# Surrogate-model predictions for materials that may not exist

ML-r2SCAN run on AgZr3N2 (space group #194) finished: highest plasma frequency = 3.74 eV
ML-r2SCAN run on MnGe2SiP4 (space group Fmm2) finished: universal anisotropy index = 0.79
ML-HSE06 run on Ca2PN3 (space group Cmce) finished: estimated least direct gap = 3.93 eV
ML-HSE06+D3 run on NiK3TeSe (space group #199) finished: net moment = 0.102 μB/atom
ML-r2SCAN run on Zn2Pd3Si (space group #65) finished: highest plasma frequency = 7.15 eV
ML-r2SCAN run on RuMn2Cu (space group #123) finished: resistivity times mean free path along best axis = 11.9 ×10⁻¹⁶ Ω m²
ML-r2SCAN+rVV10 run on CsK3Fr2Br6 (space group #12) finished: cohesive energy = 3.14 eV/atom
ML-r2SCAN run on BiNbO4 (space group C2/c) finished: electron polaron mass = 2.70 m_e
ML-r2SCAN run on CuMg2V2O8 (space group #2), absolute temperature 300 K finished: lattice thermal diffusivity = 2.89 mm²/s
ML-r2SCAN run on Zn2FeF8 (space group #71), absolute temperature 300 K finished: median lifetime (heat carriers) = 2.53 ps
ML-r2SCAN run on Co2Te3O8 (space group #15) finished: hole polaron binding = 237 meV
ML-r2SCAN run on CoSr4O5 (space group #5) finished: ionic permittivity = 14.9
ML-r2SCAN+U run on CuNa2Cl4 (space group #62) finished: highest phonon frequency = 322 cm-1
ML-r2SCAN+rVV10 run on ScNa3Br6 (space group #167) finished: minimum lattice thermal conductivity = 0.371 W/(m K)
ML-r2SCAN run on Zr7Sc2Si2B3SbPt2 (space group #156) finished: lowest plasmon = 16.8 eV
ML-r2SCAN run on N3Ga2Si3 (space group Cmcm) finished: mean interband ε2 from 800 to 2500 nm = 6.4